A fitted model's guesses for known or invented materials

ML-r²SCAN+rVV10, quasi-harmonic to first order run on As2SbTe (space group Imm2) finished: α_V/3 at 300 K (r2SCAN) = 16.0 ppm/K
ML-DFT-r2SCAN run on Al2Sn4O11 (space group P-1) finished: α_V/3 at 300 K = 2.7 ppm/K
ML-r²SCAN, quasi-harmonic to first order run on AlCa6CuIr3O2Pt2 (space group Imm2, orthorhombic) finished: α_V/3 at 300 K (r2SCAN) = 10.5 ppm/K
ML-r²SCAN, quasi-harmonic to first order run on Pd3Ta (space group I4/mmm, tetragonal) finished: α_V/3 at 300 K (r2SCAN) = 9.2 ppm/K
ML-r²SCAN+rVV10, quasi-harmonic to first order run on InLiSSe (space group I2_12_12_1, orthorhombic) finished: α_V/3 at 300 K (r2SCAN) = 9.3 ppm/K
ML-r²SCAN, quasi-harmonic to first order run on CrNb5Se11Ta6 (space group I4_122, tetragonal) finished: α_V/3 at 300 K (r2SCAN) = 8.4 ppm/K
ML-DFT-r2SCAN run on F2Mg3N2Zn (space group Imm2, orthorhombic) finished: α_V/3 at 300 K = 11.3 ppm/K
ML-r²SCAN, quasi-harmonic to first order run on Ru2Si3 (space group Pbcn, orthorhombic) finished: α_V/3 at 300 K (r2SCAN) = 6.8 ppm/K